ZrSe3 (space group P2_1/m)
functional: ML-r²SCAN and r²SCAN+rVV10
εs: 12.7